Crystal & Symmetry & Functional & Logarithmic volume derivative of the magnetic moment \\
\hline
RhMnGaC (rhodium manganese gallium carbide) & P-3m1 & ML-r²SCAN & 1.05 \\
MnTa$_3$Hf$_{12}$Se$_4$N$_3$ & Pmn2$_1$ & ML-r²SCAN & 1.68 \\